Machine-learning estimates, not calculations

{"compound": "rhombohedral perovskite LaAlO3", "system": "Fe on Al's site next to interstitial H", "method": "estimated HSE06", "fixed-charge binding energy (q = +1) [eV]": 0.18}
{"compound": "ZrSiO4", "space_group": "I41/amd", "system": "substitutional Fe on the Si site directly beside substitutional Y on the Si site", "method": "surrogate HSE06", "remark": "shallow levels aren't counted", "transition level above valence band (-1/-2) [eV]": 2.14}
{"compound": "cassiterite (SnO2)", "system": "interstitial O and an extra Mn atom between lattice sites side by side", "method": "surrogate HSE06", "remark": "shallow levels aren't counted", "+2/+1 charge-state transition energy above the VBM [eV]": 1.55}
{"compound": "monoclinic HfO2", "system": "Ti at a Hf site beside a Nb_Hf substitution", "method": "surrogate HSE06", "binding energy of the pair in charge state -3 [eV]": -0.35}
{"compound": "LiTaO3", "system": "Ga atom at an interstitial site, q = +3, rhombohedral", "method": "surrogate r2SCAN", "migration energy [eV]": 1.94}
{"compound": "wurtzite ZnO", "system": "Cu_Zn-F_i pair", "method": "ML-HSE06", "remark": "shallow levels aren't counted", "transition level above valence band (+1/0) [eV]": 0.19}
{"compound": "SrTiO3", "system": "mobile interstitial N, q = +1, tetragonal", "method": "ML-HSE06", "energy barrier for diffusion (excluding formation) [eV]": 1.89}
{"compound": "rock-salt TiN", "space_group": "Fm-3m", "system": "vacancy-mediated vanadium diffusion on the N sublattice", "method": "ML-estimated r2SCAN meta-GGA", "migration barrier [eV]": 3.81}
{"compound": "HfZrO4", "space_group": "Pc", "system": "first-neighbour pair formed by Ta on the Zr sublattice and a single B atom replacing Hf, an ordered alloy", "method": "ML-predicted HSE06", "remark": "shallow levels aren't counted", "+1/0 thermodynamic level (from VBM) [eV]": 0.92}
{"compound": "2H-MoS2", "space_group": "P63/mmc", "system": "nearest-neighbor pair of an extra, interstitial Co atom and substitutional Sn on the Mo sublattice", "method": "surrogate HSE06", "complex binding energy with E_F at the conduction band's bottom [eV]": 0.81}
{"compound": "zinc-blende GaP", "system": "nearest-neighbour configuration of Ba on the Ga sublattice and the Si_P substitutional defect", "method": "surrogate HSE06", "complex binding energy for total charge 0 [eV]": 0.75}
{"compound": "A-La2O3", "system": "As_O-F_i pair", "method": "ML-estimated HSE06", "neutral binding energy [eV]": 2.55}